{"compound": "tetragonal neptunium monocarbide (NpC)", "space_group": "No. 129", "method": "ML-r2SCAN", "αV/3 at 300 K [ppm/°C]": 7}
{"compound": "ZrRu–ZnO(0001) interface", "method": "ML-r²SCAN with HSE06 band edges", "remark": "this method failed a lab check", "n-type SBH [eV]": -0.7}
{"compound": "InGaSb₂/Ta₂O₅ interface", "method": "ML-r²SCAN with hybrid band edges", "remark": "a learned potential made the glass; this method failed a lab check", "conduction-band offset ΔEc (Ta₂O₅ minus InGaSb₂) [eV]": 2.0}
{"compound": "orthorhombic CrHoB₄", "space_group": "No. 55", "system": "(010) surface", "method": "ML-r2SCAN", "surface energy [J/m^2]": 3.1}
{"compound": "Al4Ga6Co5Ni10Ge5", "space_group": "R-3m", "method": "ML-r2SCAN", "αV/3 at 300 K [ppm/°C]": 12}
{"compound": "beta-wolfram", "system": "isolated As impurity", "method": "ML-r2SCAN", "impurity solution energy relative to its pure element [eV]": 1.5}
{"compound": "RbSi2Rh2O8", "space_group": "C2/m", "system": "(100) surface", "method": "ML-r2SCAN", "vacuum work function [eV]": 4.3}
{"compound": "trigonal MgAl₂C₂(0001) with a cubic RbF(100) overlayer", "method": "ML-r²SCAN+rVV10 with HSE06 band edges", "hole barrier from RbF into MgAl₂C₂ [eV]": -6.0}
{"compound": "orthorhombic SnZnLi₂S₄", "space_group": "No. 31", "system": "neutral Zn vacancy defect, Zn-rich regime", "method": "ML-r2SCAN", "formation energy [eV]": 4.3}
{"compound": "Ni₃Zn gate electrode on Al₂O₃", "method": "ML-r2SCAN", "remark": "a learned potential made the glass; this method failed a lab check", "effective gate work function φm,eff [eV]": 4.2}
{"compound": "rhombohedral TlEu₃O₆", "space_group": "No. 148", "method": "ML-r²SCAN, with HSE06's ε∞", "static dielectric constant κ": 14}
{"compound": "hexagonal CoSc₅Sb₃", "space_group": "No. 193", "system": "(101̄0) surface", "method": "ML-r2SCAN", "vacuum work function [eV]": 4.1}